Surrogate-model predictions

## alpha-Al2O3 (space group R-3c), C on O's site next to In on Al's site
ML-predicted DFT-HSE06 results
binding energy (positive if they attract) (C_O(-1) + In_Al(0) → C_O–In_Al(-1)): 0.5 eV

## monoclinic ordered Hf0.5Zr0.5O2 (space group Pc), aluminum dopant on a zirconium site paired with manganese at an interstitial site (Al_{Zr}–Mn_{i}), ordered arrangement of the alloy atoms
ML-estimated DFT-HSE06 results
binding energy (positive if they attract) (Al_Zr(-1) + Mn_i(0) → Al_Zr–Mn_i(-1)): 0.59 eV

## GaAs, beryllium dopant on a gallium site paired with an arsenic self-interstitial (Be_{Ga}–As_{i})
estimated DFT-HSE06 results
binding energy (positive if they attract) (Fermi level at mid-gap): 0.9 eV

## cubic C (space group Fd-3m), gallium on a lattice site paired with lithium at an interstitial site (Ga_{C}–Li_{i})
estimated DFT-HSE06 results
remark: shallow levels aren't counted
transition level above valence band (+1/0): 0.24 eV

## β-Ga2O3 (space group C2/m), As on O's site next to interstitial Mn
surrogate DFT-HSE06 results
binding energy (positive if they attract) (As_O(0) + Mn_i(+2) → As_O–Mn_i(+2)): 0.87 eV

## α-quartz SiO2 (space group P3221), arsenic dopant on a silicon site paired with potassium at an interstitial site (As_{Si}–K_{i})
ML-predicted DFT-HSE06 results
remark: shallow levels aren't counted
transition level above valence band (0/-2): 7.1 eV

## BN (space group F-43m), Ta on B's site next to Y on B's site
surrogate DFT-HSE06 results
binding energy (positive if they attract) (between neutral defects): 0.76 eV

## cubic ordered Si0.5Ge0.5 (space group F-43m), interstitial lanthanum diffusion, ordered zinc-blende, 3+ charge state
estimated DFT-r2SCAN results
migration barrier: 1.62 eV

## InGaZnO4 (space group P2/m), Ge on Ga's site next to Zr on Zn's site, an ordered alloy
ML-estimated DFT-HSE06 results
binding energy (positive if they attract) (between neutral defects): -0.54 eV

## bixbyite In2O3 (space group Ia-3), Sc on In's site next to Y on In's site
ML-predicted DFT-HSE06 results
binding energy (positive if they attract) (Sc_In(+1) + Y_In(0) → Sc_In–Y_In(+1)): 0.11 eV

## 4H-SiC, magnesium dopant on a carbon site paired with a palladium dopant on a carbon site (Mg_{C}–Pd_{C})
surrogate DFT-HSE06 results
binding energy (positive if they attract) (Mg_C(+1) + Pd_C(+1) → Mg_C–Pd_C(+2)): 1.6 eV

## cubic CaF2 (space group Fm-3m), interstitial arsenic diffusion, fluorite-type, 1- charge state
surrogate DFT-HSE06 results
migration barrier: 0.65 eV

## baddeleyite (ZrO2), cadmium dopant on a zirconium site paired with a strontium dopant on a zirconium site (Cd_{Zr}–Sr_{Zr})
estimated DFT-HSE06 results
binding energy (positive if they attract) (Cd_Zr(-2) + Sr_Zr(-2) → Cd_Zr–Sr_Zr(-4)): -0.55 eV

## Si, interstitial aluminum diffusion, 3+ charge state
ML-predicted DFT-HSE06 results
migration barrier: 1 eV

## wurtzite AlN (space group P63mc), As on N's site next to S on N's site
estimated DFT-HSE06 results
binding energy (positive if they attract) (As_N(0) + S_N(+1) → As_N–S_N(+1)): -0.03 eV

## orthorhombic Si2N2O (space group Cmc21), interstitial arsenic diffusion, orthorhombic, 3+ charge state
ML-DFT-r2SCAN results
migration barrier: 0.94 eV

## hexagonal La2O3 (space group P-3m1), Y on La's site next to interstitial Cr
ML-predicted DFT-HSE06 results
remark: shallow levels aren't counted
transition level above valence band (+3/+2): 1.95 eV

## wurtzite ZnO (space group P63mc), Ge on Zn's site next to interstitial Zn
surrogate DFT-HSE06 results
remark: shallow levels aren't counted
transition level above valence band (+2/+1): 2.24 eV

## m-HfO2, molybdenum dopant on a hafnium site paired with a molybdenum dopant on a hafnium site (Mo_{Hf}–Mo_{Hf})
surrogate DFT-HSE06 results
binding energy (positive if they attract) (Mo_Hf(+2) + Mo_Hf(+2) → Mo_Hf–Mo_Hf(+4)): -0.77 eV

## MgO (space group Fm-3m), interstitial Cl next to interstitial Na
ML-estimated DFT-HSE06 results
remark: shallow levels aren't counted
transition level below conduction band (+1/0): 2.71 eV

## HfSiO4 (space group I41/amd), Nb on Hf's site next to Zn on Si's site
surrogate DFT-HSE06 results
binding energy (positive if they attract) (Nb_Hf(+1) + Zn_Si(+1) → Nb_Hf–Zn_Si(+2)): 0.09 eV

## alpha-quartz GeO2 (space group P3121), vacancy of O next to interstitial Fe
ML-DFT-HSE06 results
remark: shallow levels aren't counted
transition level above valence band (+1/0): 3.94 eV

## wurtzite GaN (space group P63mc), C on N's site next to W on Ga's site
ML-DFT-HSE06 results
remark: shallow levels aren't counted
transition level below conduction band (+2/+1): 1.3 eV

## TaC (space group Fm-3m), As migration by the vacancy mechanism, rock-salt, on Ta's site, paired with a vacancy of Ta
ML-estimated DFT-r2SCAN results
migration barrier: 4.48 eV

## Cu2O (space group Pn-3m), Cl on O's site next to In on Cu's site
ML-predicted DFT-HSE06 results
binding energy (positive if they attract) (Cl_O(+1) + In_Cu(0) → Cl_O–In_Cu(+1)): 0.07 eV

## 2H-WSe2, sodium at an interstitial site paired with a tungsten self-interstitial (Na_{i}–W_{i})
estimated DFT-HSE06 results
binding energy (positive if they attract) (Na_i(+1) + W_i(-1) → Na_i–W_i(0)): 0.49 eV

## ceria (CeO2), beryllium dopant on a cerium site paired with a rhenium dopant on a cerium site (Be_{Ce}–Re_{Ce})
ML-DFT-HSE06 results
remark: shallow levels aren't counted
transition level above valence band (+3/+1): 0.98 eV

## molybdenite (MoS2) (space group P63/mmc), iron at an interstitial site paired with nitrogen at an interstitial site (Fe_{i}–N_{i})
ML-DFT-HSE06 results
binding energy (positive if they attract) (Fermi level at mid-gap): 1.35 eV

## Pt, lithium–vacancy pair moving on the platinum sublattice
ML-estimated DFT-r2SCAN results
migration barrier: 1.03 eV

## cubic BAs (space group F-43m), interstitial nitrogen diffusion, zinc-blende, 3+ charge state
estimated DFT-HSE06 results
migration barrier: 1.73 eV

## β-Si3N4, beryllium at an interstitial site paired with vanadium at an interstitial site
ML-DFT-HSE06 results
binding energy (positive if they attract) (Fermi level at the valence band's top): -1.79 eV